Properties predicted by machine learning for real and hypothetical materials (not calculations)

| Compound | Functional | Remark | Electron barrier from the first layer into the second [eV] |
|---|---|---|---|
| BiAlO₃/Pb₀.₅Ba₀.₅HfO₃ interface, pseudomorphic on SrTiO₃(001) | an ML model of a dielectric-dependent hybrid+SOC | this method failed a lab check | 1.09 |
| β-Al₀.₅In₀.₂₅Ga₁.₂₅O₃/β-Ga₀.₇₅Al₁.₂₅O₃ interface, pseudomorphic on β-In₀.₂₅Ga₁.₇₅O₃(010) | an ML model of a dielectric-dependent hybrid+SOC | this method failed a lab check | 0.97 |
| β-AlGa₀.₇₅In₀.₂₅O₃/β-Al₀.₂₅In₀.₅Ga₁.₂₅O₃ interface, pseudomorphic on β-Al₀.₇₅Ga₁.₂₅O₃(010) | an ML model of a dielectric-dependent hybrid+SOC | this method failed a lab check | -0.99 |
| β-AlGa₀.₇₅In₀.₂₅O₃/β-Al₁.₂₅In₀.₅Ga₀.₂₅O₃ interface, pseudomorphic on β-Al₀.₇₅Ga₁.₂₅O₃(001) | an ML model of a dielectric-dependent hybrid+SOC | this method failed a lab check | -0.14 |
| PbSn₀.₇₅Zr₀.₂₅O₃/BaSnO₃ interface, pseudomorphic on KTaO₃(001) | an ML model of a dielectric-dependent hybrid+SOC | this method failed a lab check | -0.83 |
| β-Al0.75In0.5Ga0.75O3/β-Al1.5In0.25Ga0.25O3 on β-Al0.25In0.25Ga1.5O3(010) | an ML model of a dielectric-dependent hybrid+SOC | this method failed a lab check | 0.97 |
| CaHfO₃/Bi₀.₅La₀.₅ScO₃ interface, pseudomorphic on SrTiO₃(001) | an ML model of a dielectric-dependent hybrid+SOC | this method failed a lab check | -1.67 |
| LaInO3/PbTiO3 on LaInO3(001) | an ML model of a dielectric-dependent hybrid+SOC | this method failed a lab check | -1.58 |
| CaHfO₃/K₀.₅Ag₀.₅Ta₀.₂₅Nb₀.₇₅O₃ interface, pseudomorphic on LaInO₃(001) | an ML model of a dielectric-dependent hybrid+SOC | this method failed a lab check | -3.07 |
| LaYO₃/BiY₀.₅In₀.₅O₃ interface, pseudomorphic on BaSn₀.₅Ti₀.₅O₃(001) | an ML model of a dielectric-dependent hybrid+SOC | this method failed a lab check | -2.31 |
| SrSn₀.₅Hf₀.₅O₃/SrTi₀.₅Sn₀.₅O₃ interface, pseudomorphic on CaZrO₃(001) | an ML model of a dielectric-dependent hybrid+SOC | this method failed a lab check | -1.35 |
| β-Al0.5Ga1.5O3/β-AlIn0.5Ga0.5O3 on β-Al1.25Ga0.75O3(010) | an ML model of a dielectric-dependent hybrid+SOC | this method failed a lab check | -0.60 |
| CaZr0.25Sn0.75O3/LaSc0.75Lu0.25O3 on Ba0.5Sr0.5TiO3(001) | an ML model of a dielectric-dependent hybrid+SOC | this method failed a lab check | 1.49 |
| BaTiO₃/Sr₀.₅Ba₀.₅TiO₃ interface, pseudomorphic on LaAlO₃(001) | an ML model of a dielectric-dependent hybrid+SOC | this method failed a lab check | 0.02 |
| β-Al1.25In0.25Ga0.5O3/β-Al0.5Ga1.5O3 on β-AlGaO3(−201) | an ML model of a dielectric-dependent hybrid+SOC | this method failed a lab check | -0.39 |
| Ca₀.₅Sr₀.₅TiO₃/LaScO₃ interface, pseudomorphic on YScO₃(001) | an ML model of a dielectric-dependent hybrid+SOC | this method failed a lab check | 2.49 |
| YInO₃/KNbO₃ interface, pseudomorphic on CaZrO₃(001) | an ML model of a dielectric-dependent hybrid+SOC | this method failed a lab check | -1.95 |
| YScO₃/SrGeO₃ interface, pseudomorphic on KNbO₃(001) | an ML model of a dielectric-dependent hybrid+SOC | this method failed a lab check | -4.04 |
| β-Al1.25In0.25Ga0.5O3/β-AlIn0.5Ga0.5O3 on β-ScGaO3(−201) | an ML model of a dielectric-dependent hybrid+SOC | this method failed a lab check | -0.53 |
| BaSnO₃/KNbO₃ interface, pseudomorphic on BaSnO₃(001) | an ML model of a dielectric-dependent hybrid+SOC | this method failed a lab check | 0.19 |
| β-Ga₀.₅Al₁.₅O₃/β-Al₀.₂₅In₀.₂₅Ga₁.₅O₃ interface, pseudomorphic on β-Al₀.₅Ga₁.₅O₃(001) | an ML model of a dielectric-dependent hybrid+SOC | this method failed a lab check | -1.34 |
| β-Ga₁.₅Al₀.₅O₃/β-AlGa₀.₅In₀.₅O₃ interface, pseudomorphic on β-Al₀.₂₅Ga₁.₇₅O₃(010) | an ML model of a dielectric-dependent hybrid+SOC | this method failed a lab check | -0.49 |
| YInO3/Ba0.5Pb0.5TiO3 on NdGaO3(001) | an ML model of a dielectric-dependent hybrid+SOC | this method failed a lab check | -1.75 |
| β-Al0.25In0.25Ga1.5O3/β-Al1.5In0.5O3 on β-Al0.25Ga1.75O3(010) | an ML model of a dielectric-dependent hybrid+SOC | this method failed a lab check | 0.81 |
| KTa0.75Nb0.25O3/Ba0.5Pb0.5HfO3 on SrTiO3(001) | an ML model of a dielectric-dependent hybrid+SOC | this method failed a lab check | 1.11 |
| β-In₀.₅Al₁.₅O₃/β-Ga₀.₇₅Al₁.₂₅O₃ interface, pseudomorphic on β-Ga₂O₃(001) | an ML model of a dielectric-dependent hybrid+SOC | this method failed a lab check | 0.27 |
| CaTi₀.₇₅Hf₀.₂₅O₃/SrSn₀.₅Hf₀.₅O₃ interface, pseudomorphic on YScO₃(001) | an ML model of a dielectric-dependent hybrid+SOC | this method failed a lab check | 2.32 |
| β-Al₀.₅In₀.₂₅Ga₁.₂₅O₃/β-In₀.₅Al₁.₅O₃ interface, pseudomorphic on β-Al₀.₅Ga₁.₅O₃(001) | an ML model of a dielectric-dependent hybrid+SOC | this method failed a lab check | 0.59 |
| Na₀.₅K₀.₅TaO₃/CaHfO₃ interface, pseudomorphic on PbSnO₃(001) | an ML model of a dielectric-dependent hybrid+SOC | this method failed a lab check | 2.53 |
| β-Ga₀.₅Al₁.₅O₃/β-Al₁.₂₅In₀.₂₅Ga₀.₅O₃ interface, pseudomorphic on β-Al₀.₇₅Ga₁.₂₅O₃(010) | an ML model of a dielectric-dependent hybrid+SOC | this method failed a lab check | -0.82 |
| β-Al₁.₂₅In₀.₅Ga₀.₂₅O₃/β-Al₀.₅In₀.₂₅Ga₁.₂₅O₃ interface, pseudomorphic on β-Al₀.₇₅Ga₁.₂₅O₃(010) | an ML model of a dielectric-dependent hybrid+SOC | this method failed a lab check | -0.13 |
| β-Al1.25Ga0.75O3/β-Al1.5Ga0.5O3 on β-AlGaO3(−201) | an ML model of a dielectric-dependent hybrid+SOC | this method failed a lab check | 0.19 |